Machine-learning estimates, not calculations

Within estimated r2SCAN+rVV10, Pnma PbCl2(001) on F-43m SiC(110) is found to have a work of separation of 0.9 J/m².

CuAu(101) on NbB(010) (CrB structure) was studied in estimated r2SCAN+rVV10 (remark: this method has passed no lab check, and failed one on pairs that react), where its work of separation equals 3.5 J/m².

Within estimated r2SCAN+rVV10, the tetragonal TiH2(112)/cubic MgPd(110) interface is found to have a work of separation of 2.3 J/m².

Within estimated r2SCAN+rVV10, the bcc V(100)/cubic V3Sn(100) interface is found to have a work of separation of 4.4 J/m².

Within estimated r2SCAN+rVV10, the tetragonal Ga2AsP(100) [zincblende (110)]/cubic SrMnO3(110) interface is found to have a work of separation of 1.5 J/m².

the hexagonal C(0001)/D022 NbGa3(112) interface was studied in estimated r2SCAN+rVV10, where its work of separation equals 0.3 J/m².

the rhombohedral Sb(0001)/orthorhombic SiSe2(100) interface was studied in estimated r2SCAN+rVV10 (remark: this method failed a lab check: work of separation), where its work of separation equals 0.2 J/m².

the hexagonal NbN(10-10)/orthorhombic PtGe2(010) interface was studied in estimated r2SCAN+rVV10, where its work of separation equals 1.8 J/m².